Estimates, from a fitted model

compound | ML-estimated formation enthalpy [eV/atom]
CsHg5Br11: -0.77
Tl4ZnCdS8: -0.40
CdLiSe2: -0.88
HgSn: -0.03
CsC3: 0.11
K8Fe4F17: -2.85
CeGe2O6: -2.52
H3C12Br6O7: -0.26
Na2Mo2O7: -2.10
CePt3: -0.94
Ba5C3: -0.10
Cs6Ho4FeBr20: -2.05
Y2Sb5: -0.73
NiH6WO7: -1.35
Y4N7: -1.28
DyAg3Cl6: -1.41
Al0.9Sb0.1: -0.04
ScW2: -0.03
NaLu3In5As3S20: -0.91
BaEu2Al5B2F29: -3.79
ZnFe: -0.04
Ga4Mo3: -0.17
RbPF6: -3.00
K2GeO3: -2.08